compound  symmetry  case  functional  result
Cs3BrF2  I4/mmm  -  ML-r²SCAN+rVV10  mh 3.0 m_e
Ca6Zn5Pt2  I4mm  (103) surface  ML-RPBE  O adsorption energy (RPBE) -2.0 eV
TlBiHfTiO6  R3m  -  ML-hybrid DFT (HSE06)  estimated VBM–CBM gap 3.2 eV
TaGe2/O-terminated diamond(111)  -  -  ML-DFT (r2SCAN)  interfacial energy -2.8 J/m^2